Estimates for ideal, clean interfaces

compound  functional  remark  result
YPt2(111)/Si2N2O(110)  ML-predicted r2SCAN+rVV10  this method failed a lab check: work of separation  separation work 3.1 J/m^2
Mo2N(001)/CrN(100)  ML-predicted r2SCAN+rVV10  this method failed a lab check: work of separation  separation work 4.2 J/m^2
CoGe(100)/SrO(100)  ML-predicted r2SCAN+rVV10  this method failed a lab check: work of separation  separation work 1.2 J/m^2
Fm-3m Ir(100) on Pmmn RuB2(110)  ML-predicted r2SCAN+rVV10  -  separation work 5.2 J/m^2
Sb(0001) on Li2CO3(001) (zabuyelite structure)  ML-predicted r2SCAN+rVV10  this method failed a lab check: a work of adhesion's change between two substrates  ideal work of separation (W_sep) 0.2 J/m^2
ThRh3(100)/OsP2(101)  ML-predicted r2SCAN+rVV10  this method failed a lab check: work of separation  separation work 4.2 J/m^2
ScSi(010)/TiO2(112) (I41/amd)  ML-predicted r2SCAN+rVV10  this method failed a lab check: work of separation  separation work 1.9 J/m^2
fcc Co(100)/LaSF(001)  ML-predicted r2SCAN+rVV10  this method failed a lab check: work of separation  separation work 1.9 J/m^2
HfB12(110)/TiSi2(010) (Cmcm)  ML-predicted r2SCAN+rVV10  -  separation work 4.3 J/m^2
V5Si3(101)/HoTl(111)  ML-predicted r2SCAN+rVV10  -  separation work 2.9 J/m^2
Cmcm YSi(010) on Pm-3n Nb3Ge(100)  ML-predicted r2SCAN+rVV10  -  separation work 2.5 J/m^2
RbYS2(0001)/Bi2Se3(0001)  ML-predicted r2SCAN+rVV10  -  separation work 0.3 J/m^2
interface between Pt(001) and LiCl(110) (rock salt type)  ML-predicted r2SCAN+rVV10  this method failed a lab check: a work of adhesion's change between two substrates  ideal work of separation (W_sep) 0.7 J/m^2
AuZn(110)/V2B3(010)  ML-predicted r2SCAN+rVV10  -  separation work 3.3 J/m^2
K(110)/Mo3Te4(10-11)  ML-predicted r2SCAN+rVV10  -  separation work 1.2 J/m^2
Nb3Al2C(100)/BaPd(010)  ML-predicted r2SCAN+rVV10  -  separation work 1.8 J/m^2
YB4(001)/GaF3(01-12)  ML-predicted r2SCAN+rVV10  this method failed a lab check: work of separation  separation work 3.1 J/m^2
TbZn(110)/Ba4Sb2O(001)  ML-predicted r2SCAN+rVV10  this method failed a lab check: work of separation  separation work 1.1 J/m^2
Pm-3m Na3OCl(100) on P-3m1 Er2O2Se(0001)  ML-predicted r2SCAN+rVV10  -  separation work 1 J/m^2
Ag(111)/NaMgAs(101)  ML-predicted r2SCAN+rVV10  this method failed a lab check: work of separation  separation work 0.9 J/m^2
P4/mmm NbIr(101) on R-3c Cr2O3(0001)  ML-predicted r2SCAN+rVV10  this method failed a lab check: work of separation  separation work 3 J/m^2
Ti2C(111)/SiC(100) (F-43m)  ML-predicted r2SCAN+rVV10  this method failed a lab check: work of separation  separation work 6.5 J/m^2
interface between AgMg(110) and VB(111) (CrB type)  ML-predicted r2SCAN+rVV10  this method has passed no lab check, and failed one on pairs that react  ideal work of separation (W_sep) 2.4 J/m^2
CuBr(110)/CdGeAs2(100)  ML-predicted r2SCAN+rVV10  -  separation work 0.3 J/m^2
InGaSb2(100) [zincblende (110)]/Cu2S(100)  ML-predicted r2SCAN+rVV10  -  separation work 0.4 J/m^2
R-3m KYS2(0001) on I-42d CuInSe2(101)  ML-predicted r2SCAN+rVV10  -  separation work 0.3 J/m^2
Hf2Te(100)/MgPd(110)  ML-predicted r2SCAN+rVV10  -  separation work 1.9 J/m^2
Hf(10-10)/SrCaSi(001)  ML-predicted r2SCAN+rVV10  this method failed a lab check: work of separation  separation work 1.8 J/m^2
C2/c Ta6S(100) on F-43m SiC(110)  ML-predicted r2SCAN+rVV10  this method failed a lab check: work of separation  separation work 3.4 J/m^2
Al(111) on Sc2Si2O7(110) (thortveitite structure)  ML-predicted r2SCAN+rVV10  this method failed a lab check: a work of adhesion's change between two substrates  ideal work of separation (W_sep) 0.7 J/m^2
Cu15Si4(110)/MgSiN2(100)  ML-predicted r2SCAN+rVV10  this method failed a lab check: work of separation  separation work 2.2 J/m^2
BaO2(001)/LaCuOS(101)  ML-predicted r2SCAN+rVV10  -  separation work 0.8 J/m^2